ML estimates for known or invented materials

ML-r2SCAN with HSE06's shift predicts that amorphous Si74Zr20Al6 oxide (remark: a learned potential made the glass; this method failed a lab check) has an estimated Tauc-plot optical bandgap of 6.0 eV.
ML-r2SCAN with HSE06's shift predicts that non-crystalline Si–La–O–N (35.6 at.% Si, 5.3 at.% La, 18.9 at.% O and 40.2 at.% N) (remark: a learned potential made the glass; this method failed a lab check) has an estimated Tauc-plot optical bandgap of 4.6 eV.
ML-r2SCAN with HSE06's shift gives non-crystalline Nb–In–Zr–O (15.2 at.% Nb, 12.9 at.% In, 4.9 at.% Zr and 67.1 at.% O) (remark: a learned potential made the glass; this method failed a lab check) an estimated Tauc-plot optical bandgap of 4.1 eV.
ML-r2SCAN with HSE06's shift predicts that amorphous Mg55Ga45 oxide (remark: a learned potential made the glass; this method failed a lab check) has an estimated Tauc-plot optical bandgap of 3.6 eV.